These calculated values have been blurred a little, so none is exact

zircon-type ZrSiO4 [I41/amd], migration of the S_{O}–Va_{O} pair, neutral charge state; approximate r2SCAN meta-GGA (remark: At the highest saddle the closed shell isn't the lowest electronic state); 3D migration energy barrier E_m 4.13 eV
GaP [F-43m], As migration by the vacancy mechanism, zinc-blende, on P's site, paired with a vacancy of P, charge +1; approximate r2SCAN meta-GGA; 3D migration energy barrier E_m 2.95 eV